* a-Ge–As–Se (9 at.% Ge, 29 at.% As and 62 at.% Se): ML-r2SCAN+D3 (remark: a learned potential made the glass) predicted Eg excluding tail states 1.77 eV
* Pd(111) deposited on Ta-terminated ε-TaN-structured TaN(0001): ML-r2SCAN+rVV10 (remark: this method failed a lab check) work of separation 5.85 J/m^2
* perovskite LaErO3, F(O): ML-r2SCAN with HSE06 band edges (remark: further charges may be stable; 4f levels left out) transition level ε(+/0) measured from the VBM 5.38 eV
* Zr2MnPd9 (P4/mmm): ML-r2SCAN meta-GGA shear modulus μ 75 GPa